Rough figures, taken from calculations and perturbed at random

{"compound": "α-Al2O3", "space_group": "R-3c", "system": "substitutional Hf on the Al site as a nearest neighbour of interstitial H", "method": "approximate HSE06", "pair binding energy for a Fermi level at the valence band's top [eV]": -0.4}
{"compound": "α-quartz SiO2", "system": "F-on-O substitution adjacent to the S-on-O substitution", "method": "approximate HSE06", "remark": "the host may rearrange around F_O(0)", "binding energy (positive if they attract) (between neutral defects) [eV]": 0.59}
{"compound": "4H-SiC", "system": "extra F atom between lattice sites next to the As-on-Si substitution", "method": "approximate HSE06", "fixed-charge binding energy for As_Si(+1) + F_i(-1) → As_Si–F_i(0) [eV]": 0.47}
{"compound": "InGaZnO4", "space_group": "P2/m", "system": "W on In's site next to a vacancy of Ga, an ordered alloy", "method": "approximate HSE06", "remark": "W_In–v_Ga can rearrange into a lower defect; W_In(+3) may not be converged; the host may rearrange around v_Ga(0); v_Ga can rearrange into a lower defect", "binding energy evaluated at the valence band's top [eV]": -0.17}
{"compound": "diamond-cubic Ge", "system": "N-on-Ge substitution and Si on the Ge sublattice on neighbouring sites", "method": "approximate HSE06", "binding energy of the pair in charge state -1 [eV]": 0.4}
{"compound": "zinc-blende GaAs", "system": "sulfur substituting for arsenic paired with a zinc atom occupying a gallium site", "method": "approximate HSE06", "binding energy in the neutral charge state [eV]": 1.66}
{"compound": "rhombohedral LaAlO3", "system": "vacancy on the Al site next to an O vacancy", "method": "approximate HSE06", "remark": "the host may rearrange around v_Al–v_O(+1); the host may rearrange around v_Al(-1)", "energy lowering upon pairing, v_Al(-1) + v_O(+2) → v_Al–v_O(+1) [eV]": 1.93}
{"compound": "CaF2", "space_group": "Fm-3m", "system": "nearest-neighbor pair of sodium on the calcium site and a sodium atom occupying a calcium site", "method": "approximate HSE06", "binding energy (Fermi level at mid-gap) [eV]": -0.31}
{"compound": "c-Si", "system": "Ge on Si's site next to Pt on Si's site", "method": "approximate HSE06", "defect-pair binding energy for Ge_Si(0) + Pt_Si(+1) → Ge_Si–Pt_Si(+1) [eV]": -0.08}
{"compound": "monoclinic ZrO2", "system": "F_i defect and Mg at a site normally held by Zr on neighbouring sites", "method": "approximate HSE06", "remark": "Mg_Zr–F_i(-1) can rearrange into a lower defect; Mg_Zr–F_i can rearrange into a lower defect; the host may rearrange around F_i(0); F_i can rearrange into a lower defect", "neutral binding energy [eV]": 0.52}
{"compound": "wurtzite GaN", "system": "fluorine at a nitrogen site next to tin in place of one gallium atom", "method": "approximate HSE06", "Fermi-level-dependent binding energy at mid-gap [eV]": -0.68}
{"compound": "β-Ga2O3", "system": "Li_Ga substitution beside a chlorine atom occupying an oxygen site", "method": "approximate HSE06", "binding energy (positive if they attract) (between neutral defects) [eV]": 4.74}
{"compound": "hafnon, HfSiO4", "system": "complex of Y at a Hf site and Y replacing a Hf atom", "method": "approximate HSE06", "binding energy associated with Y_Hf(0) + Y_Hf(0) → Y_Hf–Y_Hf(0) [eV]": 0.7}
{"compound": "C", "space_group": "Fd-3m", "system": "complex of a tin atom occupying a carbon site and a C_i interstitial", "method": "approximate HSE06", "remark": "Sn_C–C_i(-1) may not be converged", "complex binding energy for total charge -1 [eV]": 3.36}
{"compound": "Hf0.5Zr0.5O2 in hafnia's polar orthorhombic form, with Hf and Zr in alternate (001) planes", "system": "La_Hf substitution next to a Si_Hf substitution", "method": "approximate HSE06", "remark": "La_Hf–Si_Hf(-1) can rearrange into a lower defect", "binding energy (positive if they attract) (Fermi level at mid-gap) [eV]": 0.4}
{"compound": "zinc-blende GaP", "system": "Zn on Ga's site next to Zn on Ga's site", "method": "approximate HSE06", "binding energy (positive if they attract) (Fermi level at the valence band's top) [eV]": 0.19}
{"compound": "cubic Y2O3", "system": "Ge substituting for Y next to Hf occupying one Y site", "method": "approximate HSE06", "remark": "some electrons of Ge_Y(-2) may be the host's own", "energy lowering upon pairing, Ge_Y(-2) + Hf_Y(0) → Ge_Y–Hf_Y(-2) [eV]": 1.22}
{"compound": "HfO2", "space_group": "Pca21", "system": "C on O's site next to Ta on Hf's site", "method": "approximate HSE06", "remark": "some electrons of C_O–Ta_Hf(-7) may be the host's own; C_O–Ta_Hf(-7) may not be converged; some electrons of Ta_Hf(-5) may be the host's own; Ta_Hf(-5) may not be converged", "association energy for C_O(-2) + Ta_Hf(-5) → C_O–Ta_Hf(-7) [eV]": -0.92}
{"compound": "zincite (ZnO)", "system": "gallium substituting for zinc next to interstitial hydrogen", "method": "approximate HSE06", "energy lowering upon pairing, Ga_Zn(+1) + H_i(+1) → Ga_Zn–H_i(+2) [eV]": -0.29}
{"compound": "anatase TiO2", "space_group": "I41/amd", "system": "Mg_Ti-V_O complex", "method": "approximate HSE06", "binding energy evaluated at mid-gap [eV]": 0.14}
{"compound": "bixbyite In2O3", "system": "Ga_In-O_i complex", "method": "approximate HSE06", "complex binding energy, Ga_In(0) + O_i(0) → Ga_In–O_i(0) [eV]": -0.23}
{"compound": "wurtzite AlN", "system": "first-neighbour pair formed by the Hf_Al substitutional defect and a single Be atom replacing Al", "method": "approximate HSE06", "binding energy of the complex formed via Be_Al(0) + Hf_Al(+1) → Be_Al–Hf_Al(+1) [eV]": 0.28}
{"compound": "2H-MoS2", "space_group": "P63/mmc", "system": "one P atom in place of a host S atom directly beside the P-on-S substitution", "method": "approximate HSE06", "remark": "P_S–P_S(0) has its parts in two layers", "charge-neutral pair binding energy [eV]": -0.01}
{"compound": "β-Si3N4", "system": "C at a site normally held by Si as a nearest neighbour of the C_Si substitutional defect", "method": "approximate HSE06", "remark": "C_Si–C_Si(-4) may not be converged", "energy gain upon C_Si(-2) + C_Si(-2) → C_Si–C_Si(-4) [eV]": 1.22}
{"compound": "alpha-SnO", "system": "F at an O site next to K on the Sn site", "method": "approximate HSE06", "neutral complex dissociation energy [eV]": 1.04}